Properties predicted by machine learning for known or invented materials:

With ML-r²SCAN, we obtain for RbTlSe₂S₈ [R-3] an electron effective mass of 0.7 m_e. Calculations on C₄H₃TlN₂O [P2₁/c] with ML-r²SCAN+rVV10 (remark: without LO-TO splitting) yield a highest zone-center phonon of 3383 cm-1. Calculations on TaMg₂NaN₃F [Amm2] with ML-r²SCAN yield a static dielectric constant of 35. Calculations on a neutral vacant Se site (Va_Se) in magnesium selenide [P4/nmm] (Se-rich) with ML-r²SCAN+rVV10 yield a formation energy of 4.0 eV. With ML-r²SCAN, we obtain for the (11-22) surface of Pr2Ir3Al [P63/mmc] a surface energy of 1.6 J/m2. With ML-r²SCAN, we obtain for a dilute Ge solute in Sm [P63/mmc] a heat of solution from its element of -1.3 eV. Calculations on W₃RhYO₁₂ [R-3] with ML-HSE06 yield an electronic permittivity of 3.1. With ML-r²SCAN, we obtain for the Ag₄CeSi₂(110) surface [Cmmm] a work function of 3.5 eV. With ML-r²SCAN+rVV10, we obtain for the VTlF₆(111) surface [C2/c] an ionization potential of 8.8 eV. With ML-r²SCAN, we obtain for Co₄Zr₅Si₁₀ [P4/mbm] a shear modulus of 100 GPa. Calculations on C₂₂H₂₂Cl₂S₂ [P-1] with ML-r²SCAN+rVV10 yield a hole mass of 7 m_e. Calculations on amorphous Si57Zn20Ba14La9 oxide with ML-r²SCAN with HSE06's shift (remark: a learned potential made the glass; this method failed a lab check) yield a predicted Tauc gap of 5.7 eV. With ML-HSE06, we obtain for Ag2Al2Se3O [C2] a predicted band gap of 2.1 eV. With ML-r²SCAN, we obtain for Sb₅Se [Cm] a resistivity at 300 K of 38 μΩ cm. Calculations on NaPt₂O₂Br₆ in bilayer form with ML-r²SCAN+rVV10 (remark: this method failed a lab check) yield a work of separation of 0.26 J/m². With ML-r²SCAN, we obtain for the Mo host with Be solute at T = 850 K a free energy of segregation to grain boundaries of -1.3 eV.